{"compound": "Hf24AlGa7N8", "space_group": "Cmcm", "method": "ML-DFT-r2SCAN", "C11 [GPa]": 293}
{"compound": "CrF₆Rb₂", "space_group": "I4/mmm, tetragonal", "method": "ML-r2SCAN+rVV10", "K [GPa]": 24}
{"compound": "CsCoNdS3", "space_group": "P21/m", "method": "ML-DFT-r2SCAN", "hole density-of-states effective mass [m₀]": 5.9}
{"compound": "O₆Pd₂Sb", "space_group": "P4₂/mnm, tetragonal", "method": "ML-DFT-r2SCAN", "ρλ product along the best axis [×10⁻¹⁶ Ω m²]": 27.6}
{"compound": "Si₀.₆₂₅Ge₀.₂₅Sn₀.₁₂₅/Al₀.₇₅Ga₀.₂₅As interface (substrate: Si₀.₃₄₃₇₅Ge₀.₆₅₆₂₅(001))", "method": "ML-HSE06 + SOC", "estimated band gap of Al₀.₇₅Ga₀.₂₅As [eV]": 1.81}
{"compound": "AlCa₃P₃", "space_group": "Pnma, orthorhombic", "system": "300 K", "method": "ML-DFT-r2SCAN", "thermal diffusivity α (lattice only) [mm²/s]": 2.04}
{"compound": "Ba5Mg5Zn3Cu2Ir5", "space_group": "Pmmm", "method": "ML-DFT-r2SCAN", "density of states at the Fermi energy [per eV per atom]": 0.387}
{"compound": "PbTb2Nb2O9", "space_group": "Cmc21", "method": "ML-DFT-r2SCAN", "hole polaron stabilization energy [meV]": 264}